Machine-learned estimates follow: all values approximate what the named method would give, and none is a calculation or measurement. Some random noise has been added.

The ML-predicted HSE06 number for the defect binding energy (pair and separate parts all uncharged, positive means bound) of SiGe containing the O_i defect and an extra Cr atom between lattice sites as nearest neighbours is 0.3 eV.
Our ML-predicted HSE06 estimate of the neutral-pair binding energy for S substituting for O and a single Te atom replacing O on neighbouring sites in SnO2 (P42/mnm) is about 0.2 eV.
Turning to the nearest-neighbour configuration of Se on a host lattice site and a single Fe atom replacing Si in Si, the ML-predicted HSE06 neutral-pair binding energy amounts to 2.4 eV.
Checked the ML-predicted r2SCAN segregation energy (energy change on moving the dopant from inside the semiconductor to its most stable interface site) for the Mn interstitial at an interface site in the amorphous Ta0.8Zr0.2O2.4/SiGe3(001) stack (remark: an idealized interface; a learned potential made the glass) and got about -1.1 eV.
ML-predicted r2SCAN predicts the dopant segregation energy (best interface site relative to the semiconductor interior, negative if the interface is preferred) for an interstitial H atom at the Ge(110) face beneath a layer of NiSi (remark: an idealized interface) to be about -1.3 eV.
ML-predicted r2SCAN relaxed adhesion energy (work per area to split the interface, minimized over which surface keeps the impurity) for the Ba(110)/Y-ended aluminium diboride-type YB2(11-21) stack with S at 0.43 monolayer coverage between the layers (remark: not checked against measurements): about 0.81 J/m2.
The entry for interstitial O as a nearest neighbour of the Ag interstitial in silicon records the ML-predicted HSE06 complex binding energy (sum of the two neutral formation energies minus that of the neutral pair) as 0.1 eV.
Going by ML-predicted r2SCAN+rVV10, the work of separation for an interface holding 2.8 B atoms per square nanometre between Zn(0001) and TiSi2(001) (C49 structure) (remark: this method has passed no lab check, and failed one on pairs that react) should be about 1.4 J/m2.
As for the complex formed when one Na atom in an interstitial position joins the vacancy-dopant cluster As4V in Ge, the interstitial trapping energy (energy before capture minus energy after, neutral charge states throughout) with ML-predicted HSE06 comes out at 1.7 eV.
This section concerns a single Fe interstitial at the boundary between Si(111) and a film of Ni5Ga3 (remark: an idealized interface), whose segregation energy per dopant atom in ML-predicted r2SCAN is about -1.78 eV.
Note that the ML-predicted HSE06 defect-defect binding energy for the B interstitial and a single Zr atom replacing Ge side by side in Ge (remark: all defects neutral) is 1.5 eV.
Applied to Zn at a site normally held by Si next to a single Ge vacancy in SiGe (F-43m), ML-predicted HSE06 gives the pair dissociation energy (energy needed to split the neutral pair into isolated neutral defects) as about 1.2 eV.
